Surrogate-model predictions

formula	space group	case	theory	remark	result
CuAu-type In₀.₅Ga₀.₅As	-	Ge on the Ga site paired with a Ga monovacancy, alloy with ordered site occupancy	surrogate hybrid DFT (HSE06)	-	pair binding energy (Ge_Ga⁺ + V_Ga²⁻ -> (Ge_Ga–V_Ga)⁻, energy released on pairing) 0.62 eV
polar orthorhombic hafnium oxide	Pca2₁	Lu on the Hf site paired with a N interstitial defect	estimated hybrid DFT (HSE06)	shallow levels aren't counted	(0/+) CTL above the VBM 2.12 eV